Predictions of a model fitted to DFT for real and hypothetical materials (not simulated directly)

As3H17C12O3 (C2/m) by ML-r2SCAN+rVV10 shifted to the HSE06 gap → absorption coefficient at 589 nm from direct transitions 0.0 per μm
potassium lithium copper fluoride (K4LiCu3F12) (Im-3m) by ML-r2SCAN shifted to the HSE06 gap → absorption coefficient at 589 nm from direct transitions 36.7 per μm
C7H3SClF2 (I41/a) by ML-r2SCAN+rVV10 shifted to the HSE06 gap → absorption coefficient at 589 nm from direct transitions 0.0 per μm
barium tin bromide (BaSn2Br6) (C2/m) by ML-r2SCAN+rVV10 shifted to the HSE06 gap → absorption coefficient at 589 nm from direct transitions 0.0 per μm
Na2DyWO4(AsO4) (Ibca) by ML-r2SCAN shifted to the HSE06 gap → absorption coefficient at 589 nm from direct transitions 0.0 per μm
BaSrH5N (Cmm2) by ML-r2SCAN shifted to the HSE06 gap → absorption coefficient at 589 nm from direct transitions 0.0 per μm
Sr2CrCl4 (P41) by ML-r2SCAN+U shifted to the HSE06 gap → absorption coefficient at 589 nm from direct transitions 0.0 per μm
ordered BaSe0.2S0.8 (Immm) by ML-r2SCAN+rVV10 shifted to the HSE06 gap → absorption coefficient at 589 nm from direct transitions 0.0 per μm
silver cadmium tin telluride (Ag2CdSnTe4) (I-42m) by ML-r2SCAN+rVV10 shifted to the HSE06 gap → absorption coefficient at 589 nm from direct transitions 20.8 per μm
potassium rubidium indium chloride (K2RbInCl4) (P2/m) by ML-r2SCAN+rVV10 shifted to the HSE06 gap → absorption coefficient at 589 nm from direct transitions 0.0 per μm
nickel cadmium zinc selenide (Ni2CdZn2Se5) (Imm2) by ML-r2SCAN+rVV10 shifted to the HSE06 gap → absorption coefficient at 589 nm from direct transitions 8.1 per μm
thallium yttrium fluoride (TlY2F7) (Cmmm) by ML-r2SCAN shifted to the HSE06 gap → absorption coefficient at 589 nm from direct transitions 0.0 per μm